According to ML-HSE06 + SOC, In0.4375Al0.1875Ga0.375As0.25P0.75/Zn0.0625Mg0.9375S on GaAs(001) (remark: this method failed a lab check) has an electron barrier from the first layer into the second of 0.31 eV. At the ML-HSE06 + SOC level, In0.1875Al0.1875Ga0.625N/In0.125Al0.6875Ga0.1875N on GaN(0001) (remark: this method failed a lab check) shows an electron barrier from the first layer into the second of 0.72 eV. According to ML-HSE06 + SOC, the In0.5625Ga0.4375As0.875P0.125/Al0.125Ga0.875As heterojunction, strained to GaAs (001) (remark: this method failed a lab check) has an electron barrier from the first layer into the second of 0.42 eV. According to ML-HSE06 + SOC, the In0.4375Ga0.5625As/In0.625Al0.375As0.5P0.5 heterojunction, strained to InP (110) (remark: this method failed a lab check) has an electron barrier from the first layer into the second of 0.52 eV. According to ML-HSE06 + SOC, the In0.5Ga0.5P/Al0.6875Ga0.3125P heterojunction, strained to GaAs (001) (remark: this method failed a lab check) has an electron barrier from the first layer into the second of -0.33 eV. According to ML-HSE06 + SOC, the Al0.875Ga0.125As0.9375Sb0.0625/In0.0625Al0.5Ga0.4375As heterojunction, strained to Al0.3125Ga0.6875As (001) (remark: this method failed a lab check) has an electron barrier from the first layer into the second of 0.20 eV. According to ML-HSE06 + SOC, ZnS0.25Se0.75/Cd0.125Mg0.875S on GaP(001) (remark: this method failed a lab check) has an electron barrier from the first layer into the second of 0.13 eV. At the ML-HSE06 + SOC level, the In0.125Al0.875Sb/InAs heterojunction, strained to InP (001) (remark: this method failed a lab check) shows an electron barrier from the first layer into the second of -1.02 eV. At the ML-HSE06 + SOC level, Al0.1875Ga0.8125P/In0.125Al0.875P on AlAs0.875Sb0.125(001) (remark: this method failed a lab check) shows an electron barrier from the first layer into the second of -0.11 eV. According to ML-HSE06 + SOC, the Al0.6875Ga0.3125As/Al0.375Ga0.625As0.0625Sb0.9375 heterojunction, strained to InP (001) (remark: this method failed a lab check) has an electron barrier from the first layer into the second of 0.26 eV. At the ML-HSE06 + SOC level, the GaN/In0.375Al0.5Ga0.125N heterojunction, strained to AlN (10−10) (remark: this method failed a lab check) shows an electron barrier from the first layer into the second of -0.58 eV. According to ML-HSE06 + SOC, the In0.375Ga0.625As/AlAs0.75Sb0.25 heterojunction, strained to In0.375Al0.625As (001) (remark: this method failed a lab check) has an electron barrier from the first layer into the second of 0.67 eV. According to ML-HSE06 + SOC, the InAs0.875Sb0.125/AlSb heterojunction, strained to InAs0.5Sb0.5 (001) (remark: this method failed a lab check) has an electron barrier from the first layer into the second of 1.43 eV. According to ML-HSE06 + SOC, the AlSb/In0.1875Ga0.8125As0.5Sb0.5 heterojunction, strained to AlSb (001) (remark: this method failed a lab check) has an electron barrier from the first layer into the second of -1.06 eV. At the ML-HSE06 + SOC level, the In0.0625Al0.875Ga0.0625P/Al0.875Ga0.125As0.5625P0.4375 heterojunction, strained to GaAs (001) (remark: this method failed a lab check) shows an electron barrier from the first layer into the second of 0.20 eV. At the ML-HSE06 + SOC level, the Zn0.1875Cd0.8125Se0.5625Te0.4375/GaP heterojunction, strained to InAs (001) (remark: this method failed a lab check) shows an electron barrier from the first layer into the second of -0.15 eV. According to ML-HSE06 + SOC, the AlSb/In0.4375Al0.5625As heterojunction, strained to GaAs (001) (remark: this method failed a lab check) has an electron barrier from the first layer into the second of 0.20 eV. At the ML-HSE06 + SOC level, the InAs0.75P0.25/InP heterojunction, strained to GaAs0.3125Sb0.6875 (001) (remark: this method failed a lab check) shows an electron barrier from the first layer into the second of 0.35 eV. According to ML-HSE06 + SOC, the InAs0.0625P0.9375/In0.25Ga0.75As0.25Sb0.75 heterojunction, strained to InP (110) (remark: this method failed a lab check) has an electron barrier from the first layer into the second of 0.26 eV. At the ML-HSE06 + SOC level, the AlAs0.8125P0.1875/In0.375Al0.625As heterojunction, strained to GaAs (110) (remark: this method failed a lab check) shows an electron barrier from the first layer into the second of 0.06 eV. At the ML-HSE06 + SOC level, the Si0.21875Ge0.78125/Si0.46875Ge0.53125 heterojunction, strained to Si0.5Ge0.5 (001) (remark: this method failed a lab check) shows an electron barrier from the first layer into the second of -0.14 eV. According to ML-HSE06 + SOC, the In0.5625Ga0.4375As/In0.3125Al0.6875As0.4375P0.5625 heterojunction, strained to InP (001) (remark: this method failed a lab check) has an electron barrier from the first layer into the second of 0.65 eV. According to ML-HSE06 + SOC, the Zn0.375Cd0.625Se/Hg0.4375Cd0.5Mg0.0625Se heterojunction, strained to InP (001) (remark: this method failed a lab check) has an electron barrier from the first layer into the second of -0.70 eV. At the ML-HSE06 + SOC level, the In0.875Ga0.125P/Al0.5Ga0.5As0.4375Sb0.5625 heterojunction, strained to GaAs (001) (remark: this method failed a lab check) shows an electron barrier from the first layer into the second of 0.39 eV.